Estimates, from a fitted model

# ML-estimated band-gap energy [eV]; ML-estimated bulk modulus B [GPa]; ML-estimated thermal conductivity [W/m·K]; ML-estimated enthalpy of formation from the elements [eV/atom]
KIn₀.₉Co₀.₁S₂: 2.57 28 1.41 -1.10
Bi₂CuCs₅Br₁₃: 1.76 13 0.306 -1.36
Cu₀.₅TiPb₁.₆₆₂₅Eu₀.₀₈₇₅Se₄: 0.80 40 0.498 -0.80
SiBi: 0.74 38 10.8 0.04
HgY₂Se₄ (Fd-3m): 1.28 62 1.27 -1.58
FeY₂AsO₆: 1.86 150 2.66 -2.76
Rb₂Zr₀.₉₂Hf₀.₀₈Cl₄Br₂: 3.78 14 0.63 -2.15
Bi₆CaS₈I₄: 1.36 29 0.56 -0.59
NdZn₀.₉₆Mn₀.₀₄PO: 1.74 100 3.33 -2.04
ZnAgP: 0.81 80 1.75 -0.18
ScLiSe₂: 2.17 48 2.61 -1.80
Zn0.72Mn0.28Ga2Se4 (I-42m): 2.33 48 2.61 -0.80
BiOBr₀.₂₆I₀.₇₄: 1.76 40 0.88 -1.04
Zn₃K₂Te₄: 2.52 24 0.96 -0.81
La₁.₁In₀.₉S₃: 1.60 73 1.09 -1.68
Tb₁₃K₉Se₂₄: 2.61 38 2.07 -2.01